- La4CAl2 [#139]: ML-r2SCAN+rVV10 interband ε2 (0.5 eV) 37.8